Within ML-r2SCAN+rVV10 shifted to the HSE06 gap, C7H8O2Te [P-1] is found to have a refractive index n (λ → ∞) of 1.92. Within ML-r2SCAN+rVV10 shifted to the HSE06 gap, Ti₁₀H₁₆Br₂O₇ [P1] is found to have a refractive index n (λ → ∞) of 2.70. Within ML-r2SCAN+rVV10 shifted to the HSE06 gap, SnH4 [C2/c] is found to have a refractive index n (λ → ∞) of 1.70. Ag₃K₃P₂ [R3̄m] was studied in ML-r2SCAN+rVV10 shifted to the HSE06 gap, where its refractive index n (λ → ∞) equals 2.72. Within ML-r2SCAN shifted to the HSE06 gap, BaSr2Pr2HfIn2O11 [P42/mnm] is found to have a refractive index n (λ → ∞) of 1.96. C₂₆H₃₆Al₂Cl₆Co₂ [P1̄] was studied in ML-r2SCAN+rVV10 shifted to the HSE06 gap, where its refractive index n (λ → ∞) equals 1.67. Gd₂O₂IBr [P4mm] was studied in ML-r2SCAN+rVV10 shifted to the HSE06 gap, where its refractive index n (λ → ∞) equals 2.10. Within ML-r2SCAN+rVV10 shifted to the HSE06 gap, SnZr₂Tl₂Se₆ [C2/m] is found to have a refractive index n (λ → ∞) of 3.21. Within ML-r2SCAN+U shifted to the HSE06 gap, RuCr₂BaO₆ [Ama2] is found to have a refractive index n (λ → ∞) of 2.22. Within ML-r2SCAN+rVV10 shifted to the HSE06 gap, C₁₀H₁₀F₆Gd₂Cr [Ibam] is found to have a refractive index n (λ → ∞) of 1.77. Within ML-r2SCAN+rVV10 shifted to the HSE06 gap, LiNaTeSe₃ [P2₁/m] is found to have a refractive index n (λ → ∞) of 3.31. Within ML-r2SCAN+rVV10 shifted to the HSE06 gap, Ba3BiAs [P21/c] is found to have a refractive index n (λ → ∞) of 3.10. Within ML-r2SCAN+rVV10 shifted to the HSE06 gap, In₇Te₁₀ [R32] is found to have a refractive index n (λ → ∞) of 2.91. C18H13FN2O2 [P-1] was studied in ML-r2SCAN+rVV10 shifted to the HSE06 gap, where its refractive index n (λ → ∞) equals 1.84. Within ML-r2SCAN+U shifted to the HSE06 gap, BiMg₂AsO₆ [R3m] is found to have a refractive index n (λ → ∞) of 2.01. Cs2PbBr3F [Immm] was studied in ML-r2SCAN shifted to the HSE06 gap+SOC, where its refractive index n (λ → ∞) equals 1.87. GaBa₃N₃ [P2₁/c] was studied in ML-r2SCAN shifted to the HSE06 gap, where its refractive index n (λ → ∞) equals 2.57. Within ML-r2SCAN shifted to the HSE06 gap, Ra2InO3F [P4/nmm] is found to have a refractive index n (λ → ∞) of 1.89. Within ML-r2SCAN shifted to the HSE06 gap, CaScBO4 [P21/m] is found to have a refractive index n (λ → ∞) of 1.86. Rb₃BN₂ [R3̄c] was studied in ML-r2SCAN shifted to the HSE06 gap, where its refractive index n (λ → ∞) equals 1.80. C10H10AuSbN2S2 [C2/c] was studied in ML-r2SCAN+rVV10 shifted to the HSE06 gap, where its refractive index n (λ → ∞) equals 2.06. Within ML-r2SCAN+rVV10 shifted to the HSE06 gap, MnPtO₄ [Pm] is found to have a refractive index n (λ → ∞) of 3.05. Within ML-r2SCAN+U shifted to the HSE06 gap, RuAs3(PO4)6 [R3] is found to have a refractive index n (λ → ∞) of 1.75. Within ML-r2SCAN shifted to the HSE06 gap, SnCuYS₃ [C2/c] is found to have a refractive index n (λ → ∞) of 2.87. SnBaP₂ [I4̄2d] was studied in ML-r2SCAN+rVV10 shifted to the HSE06 gap, where its refractive index n (λ → ∞) equals 3.03. Bi₃GdO₆ [R3̄] was studied in ML-r2SCAN shifted to the HSE06 gap, where its refractive index n (λ → ∞) equals 2.25. La₆Ba₃H₁₆F₈ [I4/mmm] was studied in ML-r2SCAN shifted to the HSE06 gap, where its refractive index n (λ → ∞) equals 2.00. Within ML-r2SCAN shifted to the HSE06 gap, W₃AgGaS₂O₁₇ [R3̄c] is found to have a refractive index n (λ → ∞) of 1.92. Within ML-r2SCAN shifted to the HSE06 gap, PuBi₂In₃S₆ [C2/m] is found to have a refractive index n (λ → ∞) of 3.41. Within ML-r2SCAN shifted to the HSE06 gap, PtHfO₄ [P2/c] is found to have a refractive index n (λ → ∞) of 2.38. HgAg₂SiTe₂Se₂ [Fmm2] was studied in ML-r2SCAN+rVV10 shifted to the HSE06 gap, where its refractive index n (λ → ∞) equals 3.07. Within ML-r2SCAN+rVV10 shifted to the HSE06 gap, C₁₆H₁₄OS [Pc] is found to have a refractive index n (λ → ∞) of 1.86.